Estimated by a model fitted to DFT

crystal; theory; ideal work of separation (W_sep) [J/m2]
P6₃mc beryllium oxide (112̄0)/Fm3̄m rubidium bromide (110) interface; ML-estimated r2SCAN+rVV10; 0.32
Pm3̄m iron rhodium (100)/Fm3̄m scandium monoselenide (100) interface; ML-estimated r2SCAN+rVV10; 1.82